hafnium nickel germanide HfNi5Ge (P4/mmm, no. 123), (110) surface
functional: ML-RPBE
ΔE_O (RPBE): -0.9 eV

amorphous Ta58B32Cr10
functional: ML-r²SCAN
remark: a learned potential made the glass
formation energy per atom (E_form): -0.2 eV per atom

sodium aluminum germanide NaAlGe (P4/nmm, no. 129), (001) surface
functional: ML-RPBE
*OH adsorption energy ΔE from RPBE: -0.1 eV

amorphous Mo54Si27Cr19 oxide
functional: ML-r2SCAN+rVV10
remark: a learned potential made the glass
formation energy per atom (E_form): -2.4 eV per atom

Ag(Na) alloy at 750 K
functional: ML-r²SCAN
ΔG_seg (bulk → GB): -0.2 eV

P58Sn23B19 glass
functional: ML-r²SCAN
remark: a learned potential made the glass
formation energy per atom (E_form): 0.0 eV per atom

(10-13)-oriented intermetallic KCaAu4 surface (P6/mmm, no. 191)
functional: ML-r²SCAN
work function Φ: 3.2 eV

Mg(ClO4)2 (R-3, no. 148)
functional: ML-r2SCAN+U
B0: 28 GPa